Surrogate-model predictions

ML-predicted HSE06 run on sapphire (Al2O3), complex of a Ga atom occupying an Al site and Li on the Al site finished: pair binding energy (Ga_Al(0) + Li_Al(+2) → Ga_Al–Li_Al(+2)) = -0.04 eV
estimated HSE06 run on 4H-SiC, P on the Si sublattice in the first coordination shell of a single La atom replacing Si finished: charge-conserving binding energy for La_Si(+1) + P_Si(+1) → La_Si–P_Si(+2) = -0.04 eV
ML-estimated HSE06 run on diamond cubic Si (Fd-3m), single F interstitial next to the Li_i defect finished: binding energy (Fermi level at the conduction band's bottom) = 0.89 eV
surrogate HSE06 run on wurtzite AlN (P63mc), complex of Na in place of one Al atom and a V_Al vacancy finished: pair binding energy (Na_Al(0) + v_Al(+1) → Na_Al–v_Al(+1)) = 2.23 eV
ML-predicted HSE06 run on wurtzite GaN, nearest-neighbor pair of substitutional Zr on the Ga sublattice and a Sc_Ga substitution finished: complex binding energy for total charge +1 = 0.09 eV
ML-predicted HSE06 run on zinc-blende SiGe, nearest-neighbour configuration of one Na atom in an interstitial position and Au on the Ge sublattice, an ordered alloy finished: binding energy (positive if they attract) (Au_Ge(-2) + Na_i(+1) → Au_Ge–Na_i(-1)) = 0.96 eV
surrogate HSE06 run on crystalline InGaZnO4, with Ga and Zn ordered in rows, single Nb atom replacing Ga and the Sn_Zn substitutional defect on neighbouring sites finished: pair binding energy (Nb_Ga(+2) + Sn_Zn(+1) → Nb_Ga–Sn_Zn(+3)) = -0.63 eV
estimated HSE06 run on cubic Sc2O3 (Ia-3), vacancy on the Sc site beside Y on the Sc site finished: fixed-charge binding energy for Y_Sc(0) + v_Sc(-3) → Y_Sc–v_Sc(-3) = 0.19 eV
surrogate HSE06 run on zinc-blende GaAs (F-43m), Ta_Ga-Te_As complex finished: reaction energy gain for Ta_Ga(+2) + Te_As(+1) → Ta_Ga–Te_As(+3) = -0.75 eV
surrogate HSE06 run on α-quartz SiO2 (P3221), B_Si substitutional defect directly beside an extra Be atom between lattice sites finished: binding energy of the pair in charge state +1 = 3.53 eV
ML-estimated HSE06 run on 2H-MoS2 (P63/mmc), F_S substitution next to Si at a Mo site finished: neutral binding energy = 1.41 eV
ML-estimated HSE06 run on hexagonal La2O3, Cd_La-In_La pair finished: energy lowering upon pairing, Cd_La(-1) + In_La(0) → Cd_La–In_La(-1) = 0.22 eV
estimated HSE06 run on monoclinic ZrO2 (P21/c), Sb substituting for Zr directly beside Hf on the Zr sublattice finished: charge-neutral pair binding energy = -0.01 eV
ML-predicted HSE06 run on quartz-type GeO2, lutetium at a germanium site paired with yttrium substituting for germanium finished: binding energy (positive if they attract) (Lu_Ge(0) + Y_Ge(0) → Lu_Ge–Y_Ge(0)) = 1.2 eV
ML-estimated HSE06 run on tetragonal SrTiO3, Ni_Sr-V_Ti pair finished: energy released by the reaction Ni_Sr(0) + v_Ti(-4) → Ni_Sr–v_Ti(-4) = 0.29 eV
ML-estimated HSE06 run on ferroelectric orthorhombic HfO2, vanadium at an interstitial site next to a Hf-on-O antisite finished: pair binding energy ((Hf_O–vanadium_i)^• from Hf_O^× + vanadium_i^•, > 0 is attractive) = 1.47 eV